Zr4Ni2In (#9) / ML-r2SCAN meta-GGA / plasma energy ħω_p 1.82 eV